Machine-learning estimates, not calculations

1. P-3m1 SnS2(0001) on P63/mmc LiO(10-10): ML-estimated r2SCAN+rVV10 work of separation 0.33 J/m²
2. P6₃/mmc MoSe₂(0001) on a Fm-3m K₂PdCl₆(111) substrate: ML-estimated r2SCAN+rVV10 work of separation 0.27 J/m²
3. P6₃/mmc Cr₂AlC(10-10) on a F-43m GaSb(110) substrate: ML-estimated r2SCAN+rVV10 (remark: this method failed a lab check: work of separation) work of separation 1.27 J/m²
4. Pm-3m NbO(100) on I4/mmm In(110): ML-estimated r2SCAN+rVV10 work of separation 2.32 J/m²
5. P63/mmc Mg(10-11) on Im-3m Ta(110): ML-estimated r2SCAN+rVV10 work of separation 2.58 J/m²
6. I4/mcm TiSb₂(110) on a Cmcm CaSO₄(001) substrate: ML-estimated r2SCAN+rVV10 (remark: this method failed a lab check: work of separation) work of separation 0.49 J/m²
7. P4/nmm HfSiS(001) on a Fm-3m LaSb(100) substrate: ML-estimated r2SCAN+rVV10 work of separation 0.45 J/m²
8. P-3m1 Sb₂Te(0001) on a P6/mmm BaAg₅(10-10) substrate: ML-estimated r2SCAN+rVV10 work of separation 1.16 J/m²
9. Cmcm HfTe₅(010) on a F-43m NdPdBi(110) substrate: ML-estimated r2SCAN+rVV10 (remark: this method failed a lab check: work of separation) work of separation 0.88 J/m²
10. R-3m PtCoO₂(0001) on a Fd-3m LiGa(111) substrate: ML-estimated r2SCAN+rVV10 work of separation 4.1 J/m²
11. Fm-3m RbI(100) on a P-3m1 CaCd₂P₂(0001) substrate: ML-estimated r2SCAN+rVV10 work of separation 0.34 J/m²
12. Immm V3B4(001) on Cmcm YSi(001): ML-estimated r2SCAN+rVV10 work of separation 3.26 J/m²
13. C2/m TiO(201) on I4/mmm Sm2O2Te(103): ML-estimated r2SCAN+rVV10 (remark: this method failed a lab check: work of separation) work of separation 2.11 J/m²
14. I4/mcm Ta2B(001) on Fm-3m CsF(100): ML-estimated r2SCAN+rVV10 (remark: this method failed a lab check: work of separation) work of separation 0.58 J/m²
15. R-3m Pt₃Te₄(0001) on a R-3 CaSnF₆(01-12) substrate: ML-estimated r2SCAN+rVV10 (remark: this method failed a lab check: work of separation) work of separation 0.16 J/m²
16. I4/mmm TiGa3(101) on Pm-3n W(110): ML-estimated r2SCAN+rVV10 work of separation 4.99 J/m²
17. I4/mmm VNi₃(101) on a R-3m PdCoO₂(01-12) substrate: ML-estimated r2SCAN+rVV10 work of separation 3.86 J/m²
18. P6₃/mmc Mo₂GaC(10-12) on a R-3m PdCoO₂(01-12) substrate: ML-estimated r2SCAN+rVV10 work of separation 2.3 J/m²
19. P6₃/mmc V₂AlC(10-10) on an Imm2 Cu₂SnTe₃(010) substrate: ML-estimated r2SCAN+rVV10 work of separation 1.08 J/m²
20. Fm-3m ScS(100) on Fd-3m Ge(100): ML-estimated r2SCAN+rVV10 (remark: this method failed a lab check: work of separation) work of separation 1.21 J/m²
21. P6/mmm TiB₂(0001) on an I4/mcm Hf₂Ge(211) substrate: ML-estimated r2SCAN+rVV10 work of separation 4.94 J/m²
22. Pm-3m HfRu(100) on Cmc21 WP2(010): ML-estimated r2SCAN+rVV10 work of separation 4.17 J/m²
23. R-3m NaLuS2(0001) on Pmn21 Cu2HgSiSe4(010): ML-estimated r2SCAN+rVV10 work of separation 0.39 J/m²
24. Ir(001) on Ta-ended Ta2N(10−11) (ε-Fe2N structure): ML-estimated r2SCAN+rVV10 (remark: this method has passed no lab check, and failed one on pairs that react) work of separation 6.15 J/m²